# A fitted model's guesses (not first-principles results)

Sr2P2O7 (strontium pyrophosphate) (space group C2/m), (0 1 0) slab by ML-r2SCAN -> specific surface energy 0.74 J/m2
Al1 Hf3 (space group Imm2) by ML-r2SCAN -> Drude plasma frequency 3.25 eV